Estimates, from a fitted model

Columns: ML-estimated Debye temperature [K]; ML-estimated highest Raman-active frequency [cm⁻¹]; ML-estimated incompressibility [gigapascals]; ML-estimated enthalpy of formation from the elements [eV/atom]
YbPd2Ga, 210 197 113 -0.84
YFe6As6, 400 311 124 -0.40
PSi7Li3, 530 523 61 -0.21
Ca2Ti18Co3Sn12, 360 319 107 -0.47
LaYCoB, 230 533 68 -0.34
Sb3Pt (Im-3), 240 193 109 -0.41
Sc3Cu4Si4 (Immm), 490 395 120 -0.62
Ag2PtF6, 160 582 32.8 -1.38
GdMnGa4, 320 268 87 -0.44
Sr8Al41.95Si4.05, 400 381 66 -0.25
MgV2Mo (Im-3m), 360 351 133 0.03
BaCa2Mg3P4, 390 325 52 -1.17
KNi2O2 (I4/mmm), 320 594 63 -1.21
NiPb2, 170 150 71 -0.02
LaY7Cu4Sn4, 270 206 69 -0.62
HoIn0.9Mg0.1Cu2 (Fm-3m), 280 220 88 -0.38
GdInPt0.7Au0.3, 200 181 100 -0.94
CeOs4Ge12, 340 305 143 -0.25
Al2Ir2O7, 540 792 259 -2.00
Sr0.9Ba2.1ZnPtO6 (R-3c), 340 626 115 -2.28
Ga2.92Ge0.816Sn0.204Te2 (P63/mmc), 220 264 40.5 -0.37
P5Pt3, 410 503 204 -0.66
Ba3Er10Si4Ge6, 270 279 63 -0.80
SmRu1.8Rh0.2, 220 279 158 -0.29